Estimates for ideal, clean interfaces

hexagonal ThIr₅(0001) grown on tetragonal Pt₂Si(101) / ML-estimated r2SCAN+rVV10 / ideal work of separation (W_sep) 3.7 J/m^2
P63/mmc NiSb(10-10) on Fm-3m Co2FeAl(111) / ML-estimated r2SCAN+rVV10 / ideal work of separation (W_sep) 2.9 J/m^2